Compound	Symmetry	Case	Theory	Remark	Result
Ge1 S3 Zn2	No. 44	Zn–Ge antisite pair, charge: 0	ML-DFT (r2SCAN)	-	energy to exchange two nearby atoms 0.2 eV
Br4 Ni1 O12 Pd1	No. 2	-	ML-r²SCAN+rVV10	-	predicted band gap 1.7 eV
P3121 IrGe4(0001) on Fd-3m ZnRh2O4(111)	-	-	ML-r²SCAN+rVV10	this method failed a lab check	work of separation 2.8 J/m²
a-SiO2/(W,Ge)O_x/a-HfO2 (W:Ge = 75:25 in the interlayer)	-	-	ML-DFT (r2SCAN)	a learned potential made the glass; this method failed a lab check; the HfO2 is largely crystalline	threshold shift -0.19 V
H5 O8 P2 Tl1	No. 9	-	ML-DFT (r2SCAN)	-	electronic permittivity 2.6
Cs4BeHgAs4	R-3m	-	ML-DFT (r2SCAN)	-	mean linear thermal expansion at 300 K 25 ppm/K
Au1 Ga2 Ge7 Ir8 Ta9	No. 2	-	ML-DFT (r2SCAN)	-	bulk modulus 210 GPa
rhombohedral LaSb5O12(10-14)/hexagonal GaS(0001) stack	-	-	ML-r²SCAN+rVV10	this method failed a lab check	work of separation 0.3 J/m²